ML-DD-RSH-CAM gives a missing As atom in Mn2Ge2As3P (space group C2) (remark: further charges may be stable) a donor level (+/0) above E_v of 0.4 eV. ML-HSE gives Cd-site Li in CdAg2GeS2Se2 (space group C2) (remark: further charges may be stable) a donor level (+/0) above E_v of 0.0 eV. ML-DD-RSH-CAM predicts that W on Sc's site in ScVO4 (space group Cmcm) (remark: further charges may be stable) has a donor level (+/0) above E_v of 4.5 eV. ML-r2SCAN with HSE06 band edges predicts that O-site F in VAlO4 (space group I41/amd) (remark: further charges may be stable) has a donor level (+/0) above E_v of 2.8 eV. ML-DD-RSH-CAM gives a missing S atom in MoS3 (space group Ama2) (remark: further charges may be stable) a donor level (+/0) above E_v of 0.3 eV. ML-DD-RSH-CAM gives O on N's site in Li3BaCaPN4 (space group P-1) (remark: further charges may be stable) a donor level (+/0) above E_v of 3.4 eV. ML-DD-RSH-CAM predicts that vanadium-site Mo in VLuO4 (space group I41/amd) (remark: further charges may be stable) has a donor level (+/0) above E_v of 4.5 eV. ML-HSE gives interstitial S in Na2LaBiS4 (space group P2/m) (remark: further charges may be stable) a donor level (+/0) above E_v of 0.5 eV. ML-DD-RSH-CAM gives antisite Se on the Mg sublattice in Zn3MgSe4 (space group P-4m2) (remark: further charges may be stable) a donor level (+/0) above E_v of 1.0 eV. ML-r2SCAN with HSE06 band edges predicts that a native Ga interstitial in Ga7ScN8 (space group Cm) (remark: further charges may be stable) has a donor level (+/0) above E_v of 3.3 eV. ML-r2SCAN+rVV10 with HSE06 band edges predicts that Re on W's site in WO3 (space group Pnma) (remark: further charges may be stable) has a donor level (+/0) above E_v of 2.2 eV. ML-DD-RSH-CAM predicts that a missing O atom in ZnCa2O3 (space group P-3m1) (remark: further charges may be stable) has a donor level (+/0) above E_v of 4.3 eV. ML-HSE gives a missing S atom in CsSeS (space group C2/c) (remark: further charges may be stable) a donor level (+/0) above E_v of 0.2 eV. ML-HSE gives antisite Mg on the Se sublattice in ZnMg11Te2Se10 (space group I-4) (remark: further charges may be stable) a donor level (+/0) above E_v of 2.2 eV. ML-HSE predicts that Re on W's site in W5Re2O22 (space group C2) (remark: further charges may be stable) has a donor level (+/0) above E_v of 2.2 eV. ML-DD-RSH-CAM predicts that the H interstitial in cubic antiperovskite Sr3AsN (remark: further charges may be stable) has a donor level (+/0) above E_v of 1.5 eV.